Estimates, from a fitted model

# ML-estimated average atomic volume [Å³]; ML-estimated melting point T_m [K]; ML-estimated total thermal conductivity [W/(m K)]
Dy₀.₇₅Zr₀.₂₅Ga₂, 19.51 1600 16.9
ZnSbF₅, 14.43 720 1.03
PdPb₀.₉₆Hg₀.₀₄O₂, 15.05 1300 2.86
Gd₈In₂Sb₄SeS₂₀, 22.6 1400 0.71
Sr₂Pd₃Ge₅, 19.78 1300 18.6
BaLi₂CrN₃, 13.50 1400 2.70
Ag2Cl8Mn3, 23.3 770 0.77
Ba6Y2W3O18, 14.87 2200 1.70
La₈Ta₇S₂₂, 21.1 1900 1.35
KVWO5 [P21/c], 14.41 1500 2.68
Rb₂AgF₈, 16.50 510 1.05
Ru₃C₁₀N₁.₈₅P₀.₁₅O₁₂, 16.62 750 4.50
Na₂Sn₂C₃Br₆F₃ [P1̄, #2], 24.4 500 0.72
Nd₂O₇Pd₂, 12.51 1800 4.69
TlH2Cd2O3 [P21/c], 13.57 840 1.90
Mg₁.₂Zn₀.₈Si₀.₄₄Sn₀.₅₅Bi₀.₀₁, 21.8 990 3.85
ErMnSi, 18.31 1800 3.69
LiBi₃, 28.2 580 15.9
Ba₂PClO₄, 18.29 1800 1.91
CaCsH₄NO₅, 12.41 630 0.91
LiFeCl3, 20.2 710 1.29
Rb₂CaBr₂N₂O₁₂, 15.89 730 0.94
MgPrGe₂S₆ [Pmc2₁, #26], 21.9 1200 1.03
Rb₃Ti₂Cl₉, 27.6 860 0.70
Rb₂Ca₃Se₄O₁₆, 15.96 1100 1.52
NaMgSrP₂O₁₁, 12.65 1100 1.73
YbCuGe₃W₃, 16.25 1700 8.1
Er₂NCl₃, 22.3 1300 2.41
CeVCrO, 15.50 1800 4.97
KInGeO₄, 15.46 1500 3.33
Cs3Ga2I9, 44.8 700 0.404
Na₂VSi₃P₂H₁₉O₁₂, 10.03 640 1.57